| formula | space group | method | coefficient α of the linear-in-k spin splitting in the conduction band [eV Å] |
|---|---|---|---|
| Cs$_2$ZrW$_3$O$_{12}$ | #5 | ML-r²SCAN + SOC | 0.3469 |
| Ba$_4$Tb$_4$Zn$_2$PbO$_{13}$ | #8 | ML-r²SCAN + SOC | 0.1950 |
| INa(SiH$_4$)$_2$ | #166 | ML-r²SCAN + SOC | 0.0000 |
| NaTlSr$_2$Br$_6$ | #146 | ML-r²SCAN + SOC | 0.1968 |
| Ca(SH)F | #12 | ML-r²SCAN + SOC | 0.0000 |
| BiPTe$_3$ | #11 | ML-r²SCAN + SOC | 0.0000 |
| K2TiSiGe2O9 | P63/m | ML-r²SCAN + SOC | 0.0000 |
| BaSr$_2$Mg$_6$F$_{18}$ | #11 | ML-r²SCAN + SOC | 0.0000 |
| Nd4Sm2O9 | C2/m | ML-r²SCAN + SOC | 0.0000 |
| C$_3$H$_{11}$Br$_3$GaNSi | #2 | ML-r²SCAN + SOC | 0.0000 |
| Hf$_3$In$_7$I$_{14}$Br$_7$ | #15 | ML-r²SCAN + SOC | 0.0000 |
| H$_{19}$C$_{10}$S$_{10}$N | #2 | ML-r²SCAN + SOC | 0.0000 |
| Cs$_2$ThMo$_3$O$_{12}$ | #15 | ML-r²SCAN + SOC | 0.0000 |
| SrNb2O6 | C2/m | ML-r²SCAN + SOC | 0.0000 |
| Er(OH)Se | #156 | ML-r²SCAN + SOC | 0.2070 |
| NaMg$_2$RhH$_8$ | #164 | ML-r²SCAN + SOC | 0.0000 |
| GaSbCl$_6$ | #14 | ML-r²SCAN + SOC | 0.0000 |
| MgV$_2$O$_2$F$_8$ | #2 | ML-r²SCAN + SOC | 0.0000 |
| FeHg$_2$PS$_4$ | #121 | ML-r²SCAN + SOC | 0.1664 |
| Pb$_2$IBrF$_2$ | #99 | ML-r²SCAN + SOC | 0.2430 |
| PdSiSeS$_2$ | #12 | ML-r²SCAN + SOC | 0.0000 |
| C$_{18}$H$_{26}$N$_6$O$_{10}$ | #2 | ML-r²SCAN + SOC | 0.0000 |
| Na$_3$NdBr$_6$ | #146 | ML-r²SCAN + SOC | 0.0869 |
| Rb2NaInCo3Br12 | I4/m | ML-r²SCAN + SOC | 0.0000 |